ML-HSE gives trigonal AgBa3DyO8Pu (P-3, no. 147) (remark: 4f levels left out) an estimated band gap of 2.19 eV. ML-HSE gives orthorhombic CoHoKSe3 (Cmcm, no. 63) (remark: 4f levels left out) an estimated band gap of 2.13 eV. ML-HSE predicts that hexagonal CF2N2Sr2 (P6_3/mmc, no. 194) has an estimated band gap of 5.07 eV. ML-HSE predicts that tetragonal O4RbTc (I4_1/a, no. 88) has an estimated band gap of 4.90 eV. ML-HSE gives Sr22Ta10O47 (P1) an estimated band gap of 4.88 eV. ML-HSE predicts that Mg3V4O12F2 (Pbcm) has an estimated band gap of 4.13 eV. ML-HSE predicts that CdMn2UO6 (P1) has an estimated band gap of 2.27 eV. ML-HSE gives GaAu3In20Se32 (C2) an estimated band gap of 0.86 eV. ML-HSE gives triclinic H8I28K10LiN2RhZn6 (P1, no. 1) an estimated band gap of 2.62 eV. ML-HSE gives triclinic Cl13CsHg2Na4Tl4 (P1, no. 1) an estimated band gap of 3.66 eV. ML-DD-r²SCANH with spin-orbit coupling predicts that orthorhombic O4SnZn2 (Imma, no. 74) has an estimated band gap of 3.92 eV. ML-HSE predicts that Ba4LaBi3O12 (C2/m) has an estimated band gap of 0.99 eV.